Estimates for ideal, clean interfaces

NiSi (001) deposited on HfH2 (112); ML-r2SCAN+rVV10; work of separation (WoS) 3.68 J/m²
P63/mcm Nb5N6(10-10) on Pm-3m TiIr3(100); ML-r2SCAN+rVV10; work of separation (WoS) 4.73 J/m²